Values estimated by a neural network for possibly hypothetical materials:

When P42/mcm AgTaF6(001) on Pnma LaLuO3(111) is calculated with ML-r2SCAN+rVV10 with HSE06 band edges, the valence offset (film less substrate) is -2.13 eV.
We ran ML-r2SCAN+rVV10 with HSE06 band edges on R-3m CuAlO2(01-12) on P-3m1 TiS2(0001) and found that its valence offset (film less substrate) is -0.58 eV.
When the cubic SrO(100)/cubic BaSe(100) interface is calculated with ML-r2SCAN+rVV10 with HSE06 band edges, the valence offset (film less substrate) is -0.74 eV.
When the orthorhombic ZrO₂(100)/cubic KBr(100) interface, lattice match 2 is calculated with ML-r2SCAN+rVV10 with HSE06 band edges, the valence offset (film less substrate) is -0.79 eV.
When the monoclinic Ba₂TiO₄(101̄)/orthorhombic Sr₂SnS₄(100) interface is calculated with ML-r2SCAN+rVV10 with HSE06 band edges, the valence offset (film less substrate) is -0.87 eV.
We ran ML-r2SCAN+rVV10 with HSE06 band edges on the monoclinic GeS₂(001)/hexagonal MoSe₂(0001) interface and found that its valence offset (film less substrate) is -1.84 eV.
We ran ML-r2SCAN+rVV10 with HSE06 band edges on the tetragonal InGaP₂(100) [zincblende (110)]/cubic SrZrO₃(110) interface and found that its valence offset (film less substrate) is 2.98 eV.
When the orthorhombic ZnCl₂(010)/tetragonal CuAlS₂(101) interface is calculated with ML-r2SCAN+rVV10 with HSE06 band edges, the valence offset (film less substrate) is -2.71 eV.
We ran ML-r2SCAN+rVV10 with HSE06 band edges on Fdd2 TiP2S6(110) on F-43m BeSe(110) and found that its valence offset (film less substrate) is -0.98 eV.
When the rhombohedral SrCN₂(011̄2)/orthorhombic Sr₃P₄(110) interface is calculated with ML-r2SCAN+rVV10 with HSE06 band edges, the valence offset (film less substrate) is -1.73 eV.
We ran ML-r2SCAN+rVV10 with HSE06 band edges on P63/mmc Li3P(0001) on I-42m Zr3GeO8(001) and found that its valence offset (film less substrate) is 4.05 eV.
We ran ML-r2SCAN+rVV10 with HSE06 band edges on P43212 ZnP2(001) on P4mm PbTiO3(210) and found that its valence offset (film less substrate) is 1.05 eV.
We ran ML-r2SCAN+rVV10 with HSE06 band edges on P-4m2 Si3Ge(110) [diamond structure (100)] on Pbam Ca2GeO4(010) and found that its valence offset (film less substrate) is 3.21 eV.
We ran ML-r2SCAN+rVV10 with HSE06 band edges on Cmc21 Zn2PN3(100) on F-43m GaAs(110) and found that its valence offset (film less substrate) is -1.33 eV.
When the trigonal MgO₂H₂(0001)/orthorhombic RuSb₂(010) interface is calculated with ML-r2SCAN+rVV10 with HSE06 band edges, the valence offset (film less substrate) is -0.68 eV.
We ran ML-r2SCAN+rVV10 with HSE06 band edges on the cubic CaSe(100)/orthorhombic YF₃(101) interface and found that its valence offset (film less substrate) is 5.91 eV.
When the tetragonal MgGeAs₂(001)/tetragonal BaTiO₃(100) interface is calculated with ML-r2SCAN+rVV10 with HSE06 band edges, the valence offset (film less substrate) is 2.84 eV.
When the tetragonal ThOS(001)/hexagonal MoTe₂(0001) interface is calculated with ML-r2SCAN+rVV10 with HSE06 band edges, the valence offset (film less substrate) is -1.49 eV.
When F-43m GaP(110) on P63/mmc Li3As(0001) is calculated with ML-r2SCAN+rVV10 with HSE06 band edges, the valence offset (film less substrate) is -0.62 eV.
When the tetragonal Cu₂WS₄(001)/tetragonal NiF₂(110) interface, lattice match 2 is calculated with ML-r2SCAN+rVV10 with HSE06 band edges, the valence offset (film less substrate) is 2.68 eV.
We ran ML-r2SCAN+rVV10 with HSE06 band edges on the orthorhombic AlGaN₂(010) [wurtzite (10-10)]/cubic GeTe(100) interface and found that its valence offset (film less substrate) is -2.73 eV.
We ran ML-r2SCAN+rVV10 with HSE06 band edges on the tetragonal Ba₂OTe(001)/orthorhombic Si₂N₂O(110) interface and found that its valence offset (film less substrate) is 1.57 eV.
We ran ML-r2SCAN+rVV10 with HSE06 band edges on the hexagonal WS₂(0001)/cubic CdTe(110) interface and found that its valence offset (film less substrate) is 0.01 eV.
When I41/amd YVO4(100) on F-43m GaAs(111)A, fit 2 is calculated with ML-r2SCAN+rVV10 with HSE06 band edges, the valence offset (film less substrate) is -4.06 eV.